Approximate values from a learned model for possibly hypothetical materials (not first-principles results)

Calculations on Y3BeAl4Pt16 in #123 with ML-r2SCAN yield a resistivity × MFP along the best axis of 17.0 ×10⁻¹⁶ Ω m². Calculations on hexagonal Laves phase ZrOs2 with ML-r2SCAN yield a resistivity × MFP along the best axis of 13.8 ×10⁻¹⁶ Ω m². With ML-r2SCAN, we obtain for Zr4TiAg3 in #123 a resistivity × MFP along the best axis of 14.1 ×10⁻¹⁶ Ω m². Calculations on La3Sc2Al5CuIr in P4/mmm with ML-r2SCAN yield a resistivity × MFP along the best axis of 20.5 ×10⁻¹⁶ Ω m².